orthorhombic rhodium platinum boride RhPt₂B (Pmmn) by ML-DFT (r2SCAN) => shear modulus μ 53 GPa
Li2CdZnBi2 (P4mm) by ML-r2SCAN+rVV10 => shear modulus μ 17.2 GPa
tetragonal zinc palladium phosphide ZnPd₅P (P4/mmm) by ML-DFT (r2SCAN) => shear modulus μ 60 GPa
Ca4Cu3Zn (Pmm2) by ML-DFT (r2SCAN) => shear modulus μ 17.5 GPa
orthorhombic barium zinc tin telluride Ba₂ZnSnTe₅ (Cmc2₁) by ML-r2SCAN+rVV10 => shear modulus μ 14.4 GPa
monoclinic strontium plutonium lead oxide Sr₆PuPb₂O₁₀ (P2) by ML-DFT (r2SCAN) => shear modulus μ 41.5 GPa
tetragonal Zn₂SiGeSb₄ (I4̄) by ML-DFT (r2SCAN) => shear modulus μ 33.5 GPa
orthorhombic TlNa₂BO₃ (Pmmn) by ML-DFT (r2SCAN) => shear modulus μ 17.7 GPa